Surrogate-model predictions

Calculations on Y at a Hf site next to a Fe_i interstitial in monoclinic HfO2 with surrogate HSE06 (remark: shallow levels aren't counted) yield a thermodynamic charge transition level (+3/+2) from the valence band of 1.01 eV.